# ML estimates for possibly hypothetical materials (not simulated directly)

Formula	Space group	Functional	Maximum Drude plasma frequency [eV]
Hf2Mn4VNi3W2	P-4m2	ML-r²SCAN	2.45
Ta3Co7B2	R-3m	ML-r²SCAN	2.14
In2Sn3Sb2	Pnnm	ML-r2SCAN+rVV10	5.45
Ti4CoMo3	P4/mmm	ML-r²SCAN	6.15